Calculated results with some random noise added

According to approximate DFT-HSE06, a defect pair of C on the N site and a N monovacancy in BN (boron nitride) [F-43m, cubic] (remark: C_N–v_N can rearrange into a lower defect; v_N can rearrange into a lower defect) has a pairing energy for Fermi energy at mid-gap (energy released on pairing) of 1.27 eV.